Crystal; Symmetry; System; Functional; Remark; Result
ErVC2(011) surface; Pnma; -; ML-r²SCAN; -; work function 2.55 eV
tellurium; Fm-3m; dilute limit of Sr doping; ML-r²SCAN; -; heat of solution from its element -2.78 eV
Zr4MgN2(131) surface; Cmcm; -; ML-r²SCAN; -; surface energy 1.81 J/m²
RbPaGeO5; C2/c; -; ML-r²SCAN; -; energy of formation -2.80 eV per atom
In2AsP (110) covered by NiSb2; -; -; ML-r2SCAN with HSE06 band edges; this method failed a lab check; electron barrier 0.06 eV
interface of In0.0625Al0.9375As0.8125P0.1875 with AlxGa1−xP (x = 0.875), strained to GaAs (110); -; -; ML-HSE06 + spin-orbit coupling; this method failed a lab check; electron barrier from the first layer into the second -0.20 eV
Sr3La3Al4InSn; P-31m; -; ML-r²SCAN; -; plasma frequency 1.99 eV
BaAgScSe3; P21/m; Gd incorporated on the Ag sublattice (Gd_Ag); ML-r2SCAN+rVV10 with HSE06 band edges; "further charges may be stable; 4f levels left out"; transition level above valence band (+1/0) 1.37 eV
calcium tellurate; I41/amd; -; ML-r²SCAN; -; hole mass 4.3 m_e
Fr2RbCo(CN)6(001) surface; P-1; from the bulk band edges; ML-HSE; -; ionization potential 7.65 eV
amorphous Al0.38Ge0.22As0.3Sb0.1; -; -; ML-r²SCAN; a learned potential made the glass; static dielectric constant 16.9
Rh2Ge3S3; R-3; (10-14) surface; ML-r²SCAN; -; surface energy 1.17 J/m²
P3121 BiPO4(0001) on P42/nmc ZrO2(100), fit 2; -; -; ML-r2SCAN+rVV10 with HSE06 band edges; -; valence offset (film less substrate) -0.08 eV
C6H6FNaLiO3; P-1; -; ML-r2SCAN+rVV10; -; energy of formation -0.81 eV per atom
Al (111) on La2SiO5 (100); -; -; ML-r2SCAN+rVV10 with HSE06 band edges; -; electron barrier 1.89 eV
Mo3Al2N(100) surface; P4132; -; ML-r²SCAN; -; work function 4.18 eV
cubic Ge (110)/cubic Dy2O3 (110); -; -; ML-r2SCAN+rVV10 with HSE06 band edges; 4f levels left out; valence offset (film less substrate) 3.68 eV
crystalline W3MoN4 on top of a-HfO2, with 4.5 interfacial O atoms per nm²; -; -; ML-r²SCAN; "a learned potential made the glass; this method failed a lab check"; effective work function 4.87 eV
PdIrCl5; P-3; -; ML-r2SCAN+U+rVV10; -; energy of formation -0.60 eV per atom
BaNb2O4; Pbcm; -; ML-r²SCAN; -; electronic permittivity 8.6
NbPd12Ga3; P4/mmm; -; ML-r²SCAN; -; estimated band gap 0.00 eV
YNi4Nb8; I4/mmm; interchange of one Nb atom and one Ni atom, charge: 0; ML-r²SCAN; -; energy to exchange two nearby atoms 0.64 eV
interface of β-(AlxGa1−x)2O3 (x = 0.25) with β-(AlxIn1−x)2O3 (x = 0.75), strained to β-Al0.25Ga1.75O3 (−201); -; -; an ML model of a dielectric-dependent hybrid + spin-orbit coupling; this method failed a lab check; electron barrier from the first layer into the second 0.62 eV
ordered Sr0.5Ca0.5CdO2; R-3m; -; ML-HSE06 with spin-orbit coupling where it matters, averaged at 300 K, over all directions; -; mean hole mass in HSE06 1.79 mₑ